Estimated by a model fitted to DFT

Task: estimate the ML-predicted r²SCAN+rVV10 result for Pmc21 AlGaN2(100) [wurtzite (11-20)] on Pnna BiTaO4(010).
Answer: work of separation 1.79 J/m^2